{"formula": "IrCuAl2", "sg": "Cmme", "xc": "ML-DFT (r2SCAN)", "remark": "probably metallic, and in good metals electrons carry most of the heat", "minimum lattice thermal conductivity [W/(m K)]": 1.3}
{"formula": "BaZnSnS4", "sg": "Fdd2", "xc": "ML-r²SCAN+rVV10", "minimum lattice thermal conductivity [W/(m K)]": 0.52}
{"formula": "Sc3S2", "sg": "R-3m", "xc": "ML-r²SCAN+rVV10", "remark": "probably metallic, and in good metals electrons carry most of the heat", "minimum lattice thermal conductivity [W/(m K)]": 1.1}
{"formula": "Y3IrGe2", "sg": "Pnma", "xc": "ML-DFT (r2SCAN)", "remark": "probably metallic, and in good metals electrons carry most of the heat", "minimum lattice thermal conductivity [W/(m K)]": 0.65}
{"formula": "V4Re3Sn3SbRu", "sg": "F-43m", "xc": "ML-DFT (r2SCAN)", "minimum lattice thermal conductivity [W/(m K)]": 0.82}
{"formula": "Al39Sn13N28", "sg": "P4/mmm", "xc": "ML-DFT (r2SCAN)", "remark": "probably metallic, and in good metals electrons carry most of the heat", "minimum lattice thermal conductivity [W/(m K)]": 1.3}
{"formula": "Sm2Ge2Se5", "sg": "P4_2/nmc", "xc": "ML-r²SCAN+rVV10", "minimum lattice thermal conductivity [W/(m K)]": 0.54}
{"formula": "Ba5SrBi4", "sg": "C2/m", "xc": "ML-r²SCAN+rVV10", "minimum lattice thermal conductivity [W/(m K)]": 0.23}
{"formula": "LuAl2CrSe6", "sg": "C2/c", "xc": "ML-DFT (r2SCAN)", "minimum lattice thermal conductivity [W/(m K)]": 0.62}
{"formula": "RbAl", "sg": "I4_1/acd", "xc": "ML-DFT (r2SCAN)", "minimum lattice thermal conductivity [W/(m K)]": 0.31}
{"formula": "Ca6Bi2SbP", "sg": "P-1", "xc": "ML-r²SCAN+rVV10", "minimum lattice thermal conductivity [W/(m K)]": 0.43}
{"formula": "ZnAlBS4", "sg": "I-4", "xc": "ML-r²SCAN+rVV10", "minimum lattice thermal conductivity [W/(m K)]": 1.1}
{"formula": "MgAlAs", "sg": "R-3m", "xc": "ML-r²SCAN+rVV10", "remark": "probably metallic, and in good metals electrons carry most of the heat", "minimum lattice thermal conductivity [W/(m K)]": 0.9}
{"formula": "Ca2MgNb2O8", "sg": "P-1", "xc": "ML-r²SCAN+U", "minimum lattice thermal conductivity [W/(m K)]": 1.2}
{"formula": "Sr2NiTiSe5", "sg": "Cmc2_1", "xc": "ML-DFT (r2SCAN)", "remark": "probably metallic, and in good metals electrons carry most of the heat", "minimum lattice thermal conductivity [W/(m K)]": 0.53}
{"formula": "Ba3Mn2Ge4O14", "sg": "C2", "xc": "ML-r²SCAN+U", "minimum lattice thermal conductivity [W/(m K)]": 0.9}
{"formula": "Sr3Pt3Ga", "sg": "C2/m", "xc": "ML-DFT (r2SCAN)", "remark": "probably metallic, and in good metals electrons carry most of the heat", "minimum lattice thermal conductivity [W/(m K)]": 0.44}
{"formula": "LaSn2", "sg": "R-3m", "xc": "ML-DFT (r2SCAN)", "remark": "probably metallic, and in good metals electrons carry most of the heat", "minimum lattice thermal conductivity [W/(m K)]": 0.44}
{"formula": "Na2CoBr4", "sg": "Pnma", "xc": "ML-r²SCAN+U", "minimum lattice thermal conductivity [W/(m K)]": 0.33}
{"formula": "ordered Ta1.5Nb0.5S3", "sg": "P6_322", "xc": "ML-DFT (r2SCAN)", "remark": "probably metallic, and in good metals electrons carry most of the heat", "minimum lattice thermal conductivity [W/(m K)]": 1.0}
{"formula": "Y4Zn2Mo3W", "sg": "Immm", "xc": "ML-DFT (r2SCAN)", "remark": "probably metallic, and in good metals electrons carry most of the heat", "minimum lattice thermal conductivity [W/(m K)]": 0.69}
{"formula": "GeMg2(PO4)2", "sg": "P-1", "xc": "ML-DFT (r2SCAN)", "minimum lattice thermal conductivity [W/(m K)]": 1.4}
{"formula": "Gd9Po2Pd3C", "sg": "P3m1", "xc": "ML-DFT (r2SCAN)", "remark": "probably metallic, and in good metals electrons carry most of the heat", "minimum lattice thermal conductivity [W/(m K)]": 0.41}
{"formula": "La13Sn3C8Cl6", "sg": "P4_2/mmc", "xc": "ML-DFT (r2SCAN)", "remark": "probably metallic, and in good metals electrons carry most of the heat", "minimum lattice thermal conductivity [W/(m K)]": 0.60}